{"compound": "SiO₂/HfO₂ (amorphous, oxide dipole layer with Ga/Lu = 75/25)", "method": "ML-r2SCAN", "remark": "a learned potential made the glass; this method failed a lab check; the HfO2 is largely crystalline", "Vth shift [V]": 0.026}
{"compound": "stack with Ge oxide between amorphous SiO₂ and amorphous HfO₂ at a coverage of 10.9×10¹⁴ cations/cm²", "method": "ML-r2SCAN", "remark": "a learned potential made the glass; this method failed a lab check; the HfO2 is largely crystalline", "Vth shift [V]": -0.060}
{"compound": "amorphous SiO2/HfO2 with an oxide layer of 75% Li and 25% La", "method": "ML-r2SCAN", "remark": "a learned potential made the glass; this method failed a lab check; the HfO2 is largely crystalline", "Vth shift [V]": -0.836}
{"compound": "SiO₂/HfO₂ (amorphous, oxide dipole layer with Ta/U = 75/25)", "method": "ML-r2SCAN", "remark": "a learned potential made the glass; this method failed a lab check; the HfO2 is largely crystalline", "Vth shift [V]": -0.274}
{"compound": "SiO₂/HfO₂ (amorphous, oxide dipole layer with Th/Ga = 75/25)", "method": "ML-r2SCAN", "remark": "a learned potential made the glass; this method failed a lab check; the HfO2 is largely crystalline", "Vth shift [V]": -0.291}
{"compound": "SiO₂/HfO₂ (amorphous, oxide dipole layer with Zr/V = 75/25)", "method": "ML-r2SCAN", "remark": "a learned potential made the glass; this method failed a lab check; the HfO2 is largely crystalline", "Vth shift [V]": -0.144}
{"compound": "SiO₂/HfO₂ (amorphous, oxide dipole layer with Mg/Sr = 50/50, Mg + Sr dose: 10.9×10¹⁴ atoms/cm²)", "method": "ML-r2SCAN", "remark": "a learned potential made the glass; this method failed a lab check; the HfO2 is largely crystalline", "Vth shift [V]": -0.820}
{"compound": "amorphous SiO2/HfO2 with an oxide layer of 75% La and 25% Ce", "method": "ML-r2SCAN", "remark": "a learned potential made the glass; this method failed a lab check; the HfO2 is largely crystalline", "Vth shift [V]": -0.578}
{"compound": "SiO₂/HfO₂ (amorphous, oxide dipole layer with Mo/In = 75/25)", "method": "ML-r2SCAN", "remark": "a learned potential made the glass; this method failed a lab check; the HfO2 is largely crystalline", "Vth shift [V]": -0.233}
{"compound": "SiO₂/HfO₂ (amorphous, oxide dipole layer with Eu/Ga = 75/25)", "method": "ML-r2SCAN", "remark": "a learned potential made the glass; this method failed a lab check; the HfO2 is largely crystalline", "Vth shift [V]": -0.326}
{"compound": "stack with Hg oxide between amorphous SiO₂ and amorphous HfO₂ at a coverage of 3.6×10¹⁴ cations/cm²", "method": "ML-r2SCAN", "remark": "a learned potential made the glass; this method failed a lab check; the HfO2 is largely crystalline", "Vth shift [V]": -0.661}
{"compound": "SiO₂/HfO₂ (amorphous, oxide dipole layer with Sr/Ta = 75/25)", "method": "ML-r2SCAN", "remark": "a learned potential made the glass; this method failed a lab check; the HfO2 is largely crystalline", "Vth shift [V]": -0.932}
{"compound": "SiO₂/HfO₂ (amorphous, oxide dipole layer with W/P = 75/25)", "method": "ML-r2SCAN", "remark": "a learned potential made the glass; this method failed a lab check; the HfO2 is largely crystalline", "Vth shift [V]": -0.269}
{"compound": "amorphous SiO2/HfO2 with an oxide layer of 50% Nd and 50% P", "method": "ML-r2SCAN", "remark": "a learned potential made the glass; this method failed a lab check; the HfO2 is largely crystalline", "Vth shift [V]": -0.439}
{"compound": "SiO₂/HfO₂ (amorphous, oxide dipole layer with Ga/Li = 75/25)", "method": "ML-r2SCAN", "remark": "a learned potential made the glass; this method failed a lab check; the HfO2 is largely crystalline", "Vth shift [V]": -0.296}
{"compound": "SiO₂/HfO₂ (amorphous, oxide dipole layer with Mo/Al = 75/25)", "method": "ML-r2SCAN", "remark": "a learned potential made the glass; this method failed a lab check; the HfO2 is largely crystalline", "Vth shift [V]": -0.076}
{"compound": "SiO₂/HfO₂ (amorphous, oxide dipole layer with W/Zr = 50/50, W + Zr dose: 10.9×10¹⁴ atoms/cm²)", "method": "ML-r2SCAN", "remark": "a learned potential made the glass; this method failed a lab check; the HfO2 is largely crystalline", "Vth shift [V]": -0.150}
{"compound": "SiO₂/HfO₂ (amorphous, oxide dipole layer with Gd/Mo = 75/25)", "method": "ML-r2SCAN", "remark": "a learned potential made the glass; this method failed a lab check; the HfO2 is largely crystalline", "Vth shift [V]": -0.335}
{"compound": "SiO₂/HfO₂ (amorphous, oxide dipole layer with Rb/Ga = 50/50)", "method": "ML-r2SCAN", "remark": "a learned potential made the glass; this method failed a lab check; the HfO2 is largely crystalline", "Vth shift [V]": -1.025}
{"compound": "SiO₂/HfO₂ (amorphous, oxide dipole layer with Dy/Mo = 50/50)", "method": "ML-r2SCAN", "remark": "a learned potential made the glass; this method failed a lab check; the HfO2 is largely crystalline", "Vth shift [V]": -0.237}
{"compound": "SiO₂/HfO₂ (amorphous, oxide dipole layer with Yb/Y = 75/25)", "method": "ML-r2SCAN", "remark": "a learned potential made the glass; this method failed a lab check; the HfO2 is largely crystalline", "Vth shift [V]": -0.297}
{"compound": "SiO₂/HfO₂ (amorphous, oxide dipole layer with Ag/V = 75/25)", "method": "ML-r2SCAN", "remark": "a learned potential made the glass; this method failed a lab check; the HfO2 is largely crystalline", "Vth shift [V]": -0.843}
{"compound": "amorphous SiO2/HfO2 with an oxide layer of 75% B and 25% Li", "method": "ML-r2SCAN", "remark": "a learned potential made the glass; this method failed a lab check; the HfO2 is largely crystalline", "Vth shift [V]": -0.582}
{"compound": "amorphous SiO2/HfO2 with an oxide layer of 75% Tl and 25% Mg", "method": "ML-r2SCAN", "remark": "a learned potential made the glass; this method failed a lab check; the HfO2 is largely crystalline", "Vth shift [V]": -1.049}
{"compound": "SiO₂/HfO₂ (amorphous, oxide dipole layer with Ta/La = 75/25)", "method": "ML-r2SCAN", "remark": "a learned potential made the glass; this method failed a lab check; the HfO2 is largely crystalline", "Vth shift [V]": -0.264}
{"compound": "SiO₂/HfO₂ (amorphous, oxide dipole layer with Pa/Pb = 75/25)", "method": "ML-r2SCAN", "remark": "a learned potential made the glass; this method failed a lab check; the HfO2 is largely crystalline", "Vth shift [V]": -0.320}
{"compound": "SiO₂/HfO₂ (amorphous, oxide dipole layer with Tb/Zr = 75/25)", "method": "ML-r2SCAN", "remark": "a learned potential made the glass; this method failed a lab check; the HfO2 is largely crystalline", "Vth shift [V]": -0.332}
{"compound": "amorphous SiO2/HfO2 with an oxide layer of 75% V and 25% B", "method": "ML-r2SCAN", "remark": "a learned potential made the glass; this method failed a lab check; the HfO2 is largely crystalline", "Vth shift [V]": -0.206}
{"compound": "SiO₂/HfO₂ (amorphous, oxide dipole layer with Ga/Tc = 50/50)", "method": "ML-r2SCAN", "remark": "a learned potential made the glass; this method failed a lab check; the HfO2 is largely crystalline", "Vth shift [V]": -0.064}
{"compound": "SiO₂/HfO₂ (amorphous, oxide dipole layer with Ta/Nb = 75/25)", "method": "ML-r2SCAN", "remark": "a learned potential made the glass; this method failed a lab check; the HfO2 is largely crystalline", "Vth shift [V]": -0.207}
{"compound": "SiO₂/HfO₂ (amorphous, oxide dipole layer with Ca/Sc = 75/25)", "method": "ML-r2SCAN", "remark": "a learned potential made the glass; this method failed a lab check; the HfO2 is largely crystalline", "Vth shift [V]": -0.694}
{"compound": "stack with Cs oxide between amorphous SiO₂ and amorphous HfO₂ at a coverage of 3.6×10¹⁴ cations/cm²", "method": "ML-r2SCAN", "remark": "a learned potential made the glass; this method failed a lab check; the HfO2 is largely crystalline", "Vth shift [V]": -2.185}